Ba5AgFe4 [P4/mmm] was studied in ML-r2SCAN, where its L* equals 74.